# Surrogate-model predictions for known or invented materials

When NbNi3 on CdZnTe2(001) is calculated with ML-r2SCAN with HSE06 band edges (remark: this method failed a lab check), the Schottky barrier Φ_n is 0.86 eV.

We ran ML-DFT (r2SCAN) on tetragonal C9H8N4 in No. 86 and found that its average linear thermal expansivity at T = 300 K is 28.0 10⁻⁶/K.

We ran ML-DFT (r2SCAN) on a tetragonal Ba3 Hf2 Mg3 O10(001) slab in No. 130 and found that its surface energy is 1.01 J m-2.

When rhombohedral CdCN2 (01-12) grown on tetragonal ZnCN2 (110) is calculated with ML-r2SCAN+rVV10 with HSE06 band edges, the VBM of CdCN2 relative to ZnCN2 is 0.75 eV.